Rough figures, taken from calculations and perturbed at random.

For Mo Σ11(332) GB + C (interstitial, site 1), the segregation energy normalized by the number of defects expected from approximate LDA (Quantum ESPRESSO, on a learned potential's structure) is -1.8 eV.
Q: What is the approximate r2SCAN meta-GGA lowest energy found relative to the nearest-neighbour configuration for defects 4.64 Å apart in charge state 0 for F on O's site next to N on O's site in bixbyite In2O3 (Ia-3)? A: 0.27 eV.
The table lists the approximate r2SCAN meta-GGA upper bound on the 3D migration barrier for migration of the fluorine interstitial in LAO (R-3c, rhombohedral, q = +1) (remark: r2SCAN's barrier changed by +0.34 eV from the smaller supercell to the larger, so it may not be converged in the cell's size; At the highest saddle the closed shell isn't the lowest electronic state) as 2.56 eV.
We report the approximate dielectric-dependent hybrid + SOC VBO (PbSnO3 relative to SrZr0.75Hf0.25O3) for PbSnO3/SrZrxHf1−xO3 (x = 0.75), pseudomorphic on SrHf0.75Ti0.25O3(001) as about 1.0 eV.
Approximate r2SCAN meta-GGA puts the 2D migration barrier in the (0 0 1) plane for migration of the tungsten interstitial in titanium dioxide (P42/mnm, rutile, q = +6) at about 1.74 eV.
Here the complex binding energy (neutral defects, > 0 is attractive) for the H_i–Si_Al complex in θ-aluminum oxide is given by approximate HSE06 hybrid DFT as about 4.0 eV.
Approximate HSE06 hybrid DFT puts the trap depth Ec − Et (+2/+1) for V_Hf in zircon-type hafnium silicate (remark: the host may rearrange around v_Hf(+2); the host may rearrange around v_Hf(+1)) at about 6.27 eV.
Approximate r2SCAN meta-GGA | the GaAs/Ge(001) interface containing O interstitials (1.55·10¹⁴ at./cm²) (remark: a nearly equal site gives another shift) | band offset shift (GaAs − Ge) | about 0.09 eV
The approximate r2SCAN meta-GGA functional places the complex binding energy (N_O (q = +5) + H_i (q = +1) → (N_O-H_i) (q = +6), > 0 is attractive) for the H_i–N_O complex in rutile germania (P42/mnm) (remark: N_O–H_i(+6) can rearrange into a lower defect; N_O–H_i(+6) may not be converged; the host may rearrange around N_O–H_i(+6); N_O(+5) can rearrange into a lower defect; N_O(+5) may not be converged; the host may rearrange around N_O(+5)) at about -1.16 eV.
Entry for Cu as an interstitial at the interface of In0.5Al0.5P on In0.5Ga0.5P(001) (0.78×10¹⁴ per cm²): approximate r2SCAN meta-GGA interfacial segregation energy relative to bulk In0.5Ga0.5P = about -0.2 eV.
